Surrogate-model predictions

ML-estimated HSE06 gives the Y_Al-Ni_i pair in α-Al2O3 in R-3c a reaction energy gain for Y_Al(0) + Ni_i(+1) → Y_Al–Ni_i(+1) of 0.21 eV.

ML-estimated HSE06 predicts that a vacancy left by a missing N atom with one Mn atom in an interstitial position as its nearest neighbour in β-Si3N4 has a binding energy for E_F pinned at the valence band's top of -1.55 eV.

ML-predicted HSE06 gives the 1NN complex of Ca occupying one Hf site with Ta on the Hf sublattice in HfO2 in Pca21 a binding energy associated with Ca_Hf(-2) + Ta_Hf(-2) → Ca_Hf–Ta_Hf(-4) of -0.32 eV.

ML-HSE06 predicts that one W atom in place of a host In atom adjacent to the N_i defect in bixbyite In2O3 has a binding energy at E_F = the host's own trapped hole's level of -2.34 eV.

ML-estimated HSE06 gives O on Si's site next to Sc on Hf's site in hafnon, HfSiO4 a fixed-charge binding energy (q = -4) of -0.52 eV.

estimated HSE06 gives Al on Ti's site next to Ca on Ti's site in tetragonal SrTiO3 a binding energy in the neutral charge state of 0.56 eV.

surrogate HSE06 predicts that Nb on Ga's site next to S on O's site in β-Ga2O3 in C2/m has a binding energy, neutral complex from neutral partners of -0.06 eV.

ML-HSE06 gives F on the As sublattice next to a single Li interstitial in zinc-blende GaAs a complex binding energy with E_F at the conduction band's bottom of 1.35 eV.

estimated HSE06 predicts that In on Si's site next to Sn on Si's site in orthorhombic Si2N2O has an association energy for In_Si(0) + Sn_Si(0) → In_Si–Sn_Si(0) of 0.1 eV.

estimated HSE06 predicts that a complex of Be on the Mg sublattice and a single Mg vacancy at nearest-neighbour separation in rock-salt MgO has a binding energy (Fermi level at the conduction band's bottom) of 0.24 eV.

ML-HSE06 predicts that the F_i-N_i pair in zinc-blende GaP has a binding energy when E_F lies at the valence band's top of 0.73 eV.

estimated HSE06 predicts that the 1NN complex of C at a site normally held by N with the Cl-on-N substitution in wurtzite GaN has a binding energy of the +1 complex of 1 eV.